compound, method, remark, Young's modulus of elasticity [GPa]
amorphous Mo86Al9P5 oxide, ML-r²SCAN+rVV10, a learned potential made the glass, 42
"amorphous cobalt-boron-phosphorus (69 at.% Co, 9 at.% B and 22 at.% P)", ML-DFT-r2SCAN, a learned potential made the glass; the modulus is about 15% above a fully relaxed glass's, 174
amorphous Si78Mo17Al5 oxynitride with 72% N, ML-r²SCAN+rVV10, a learned potential made the glass, 188
"melt-quenched amorphous tin-carbon-hydrogen (12 at.% Sn, 73 at.% C and 15 at.% H, 2.265 g/cm3)", ML-r²SCAN+rVV10, a learned potential made the glass, 180